Estimated by a model fitted to DFT

o-HfO2 (Pca21), Ta-on-Hf substitution directly beside interstitial N | ML-predicted HSE06 | binding energy (positive if they attract) (between neutral defects) 2.54 eV
CuAu-I ordered InGaAs2 (P-4m2), zirconium in place of one indium atom beside a Si_In substitution, an ordered alloy | estimated HSE06 | pair binding energy for a Fermi level at mid-gap -0.28 eV
h-BN (P63/mmc), complex of aluminum at a boron site and an extra, interstitial potassium atom | estimated HSE06 | charge-conserving binding energy for Al_B(-2) + K_i(+1) → Al_B–K_i(-1) 3.38 eV
4H-SiC (P63mc), single Ti atom replacing Si paired with substitutional Ta on the Si site at nearest-neighbour distance | surrogate HSE06 | binding energy (attraction positive) for Ta_Si(0) + Ti_Si(0) → Ta_Si–Ti_Si(0) 0.36 eV
InGaZnO4 (P2/m), Ca_In-W_In pair, an ordered alloy | ML-HSE06 | binding energy with the Fermi level at the conduction band's bottom 0.44 eV
wurtzite GaN, Si occupying one Ga site adjacent to a single Na atom replacing Ga | ML-HSE06 | reaction energy gain for Na_Ga(-2) + Si_Ga(+1) → Na_Ga–Si_Ga(-1) 1.12 eV
α-quartz SiO2, Zn atom occupying a Si site paired with interstitial F | estimated HSE06 | binding energy (positive if they attract) (Zn_Si(0) + F_i(+1) → Zn_Si–F_i(+1)) 1.2 eV
bulk 2H-WSe2, vacancy of W next to interstitial Cr | estimated HSE06 | energy gain upon v_W(-1) + Cr_i(+1) → v_W–Cr_i(0) 2.62 eV